Task: estimate the ML-r2SCAN+rVV10 with HSE06 band edges result for In(101)/BiOI monolayer (remark: this method failed a lab check).
Answer: electron barrier -0.4 eV

Task: estimate the ML-r2SCAN+rVV10 with HSE06 band edges result for TaSe₂/Sb₂Te₃ monolayer (remark: this method failed a lab check).
Answer: electron barrier 0.6 eV

Task: estimate the ML-r2SCAN+rVV10 with HSE06 band edges result for PdBi₂/α-In₂Se₃ monolayer (tetrahedral In down) (remark: this method failed a lab check).
Answer: electron barrier 0.1 eV

Q: What does ML-r2SCAN+rVV10 with HSE06 band edges give for Sn(101)/PbI₂ monolayer (remark: this method failed a lab check)?
A: The electron barrier is -0.1 eV.

Q: What does ML-r2SCAN+rVV10 with HSE06 band edges give for Ag(100)/ZrS₃ monolayer (remark: this method failed a lab check)?
A: The electron barrier is 0.1 eV.

Task: estimate the ML-r2SCAN+rVV10 with HSE06 band edges result for Cu₃Au(111)/WS₂ monolayer (remark: this method failed a lab check).
Answer: electron barrier 0.6 eV

Task: estimate the ML-r2SCAN+rVV10 with HSE06 band edges result for Pd(110)/BiOCl monolayer (remark: this method failed a lab check).
Answer: electron barrier 0.0 eV

Task: estimate the ML-r2SCAN+rVV10 with HSE06 band edges result for Ni(100)/MoSSe monolayer (Se side down) (remark: this method failed a lab check).
Answer: electron barrier 0.9 eV

Q: What does ML-r2SCAN+rVV10 with HSE06 band edges give for CoSi₂(111)/WSSe monolayer (S side down) (remark: this method failed a lab check)?
A: The electron barrier is 1.1 eV.

Q: What does ML-r2SCAN+rVV10 with HSE06 band edges give for Ru(101̄1)/PtTe₂ monolayer (remark: this method failed a lab check)?
A: The electron barrier is 1.1 eV.

Task: estimate the ML-r2SCAN+rVV10 with HSE06 band edges result for monolayer InSe on VSe2 (remark: this method failed a lab check).
Answer: electron barrier 1.1 eV

Task: estimate the ML-r2SCAN+rVV10 with HSE06 band edges result for Nb(110)/h-BN monolayer (remark: this method failed a lab check).
Answer: electron barrier 1.9 eV

Task: estimate the ML-r2SCAN+rVV10 with HSE06 band edges result for Ta(111)/WSi₂N₄ monolayer (remark: this method failed a lab check).
Answer: electron barrier 0.2 eV

Task: estimate the ML-r2SCAN+rVV10 with HSE06 band edges result for TiTe₂/PtSe₂ monolayer (remark: this method failed a lab check).
Answer: electron barrier 0.9 eV

Q: What does ML-r2SCAN+rVV10 with HSE06 band edges give for monolayer GaSe on VTe2 (remark: this method failed a lab check)?
A: The electron barrier is 1.4 eV.

Q: What does ML-r2SCAN+rVV10 with HSE06 band edges give for Tl(101̄0)/SnSe₂ monolayer (remark: this method failed a lab check)?
A: The electron barrier is 0.1 eV.

Task: estimate the ML-r2SCAN+rVV10 with HSE06 band edges result for HfN(100)/WSe₂ monolayer (remark: this method failed a lab check).
Answer: electron barrier 0.4 eV

Task: estimate the ML-r2SCAN+rVV10 with HSE06 band edges result for NbS₂/TiS₃ monolayer (remark: this method failed a lab check).
Answer: electron barrier 1.0 eV

Task: estimate the ML-r2SCAN+rVV10 with HSE06 band edges result for PtTe/ZrS₂ monolayer (remark: this method failed a lab check).
Answer: electron barrier 0.3 eV

Task: estimate the ML-r2SCAN+rVV10 with HSE06 band edges result for Ru(101̄0)/GaSe monolayer (remark: this method failed a lab check).
Answer: electron barrier 1.0 eV

Q: What does ML-r2SCAN+rVV10 with HSE06 band edges give for monolayer BiOCl on Ru(10-11) (remark: this method failed a lab check)?
A: The electron barrier is -0.3 eV.

Q: What does ML-r2SCAN+rVV10 with HSE06 band edges give for AuAl₂(111)/PbI₂ monolayer (remark: this method failed a lab check)?
A: The electron barrier is -0.2 eV.

Task: estimate the ML-r2SCAN+rVV10 with HSE06 band edges result for Ti₂CCl₂/MoSSe monolayer (Se side down) (remark: this method failed a lab check).
Answer: electron barrier 1.1 eV

Q: What does ML-r2SCAN+rVV10 with HSE06 band edges give for Ga(010)/ZrS₂ monolayer (remark: this method failed a lab check)?
A: The electron barrier is 0.4 eV.